Approximate values from a learned model for real and hypothetical materials (not first-principles results).

Within ML-HSE06, K3Tl2US6 [C2/m] is found to have a predicted band gap of 1.25 eV.
Within ML-HSE06, zinc cadmium selenide (Zn<sub>3</sub>CdSe<sub>4</sub>) [Cm] is found to have a predicted band gap of 2.07 eV.
rubidium rhenium fluoride (Rb<sub>2</sub>ReF<sub>7</sub>) [C2/c] was studied in ML-HSE06, where its predicted band gap equals 3.55 eV.
Within ML-HSE06, Cs5BrF4 [C2/m] is found to have a predicted band gap of 5.92 eV.
Within ML-DD-r²SCANH with spin-orbit coupling, copper tantalum oxide (CuTaO<sub>3</sub>) [Pnma] is found to have a predicted band gap of 1.99 eV.
TlF<sub>6</sub>H [C2/m] was studied in ML-HSE06, where its predicted band gap equals 3.83 eV.
double perovskite OsYSr<sub>2</sub>O<sub>6</sub> was studied in ML-HSE06, where its predicted band gap equals 2.15 eV.
Within ML-HSE06, sodium yttrium tin sulfide (Na<sub>2</sub>Y<sub>2</sub>SnS<sub>6</sub>) [Pmmm] is found to have a predicted band gap of 1.61 eV.
Within ML-HSE06, actinium cobalt manganese oxide (Ac<sub>3</sub>CoMn<sub>2</sub>O<sub>9</sub>) [P-3m1] is found to have a predicted band gap of 0.00 eV.
Within ML-HSE06, Al<sub>3</sub>Y<sub>3</sub>Po<sub>2</sub>Te<sub>4</sub>Cl<sub>6</sub> [P2/c] is found to have a predicted band gap of 2.26 eV.
potassium bismuth technetium oxide (KBi<sub>4</sub>TcO<sub>10</sub>) [P-1] was studied in ML-HSE06, where its predicted band gap equals 2.02 eV.
Within ML-HSE06, Fe4(P4O13)(PO4)(P2O7) [P-1] is found to have a predicted band gap of 0.35 eV.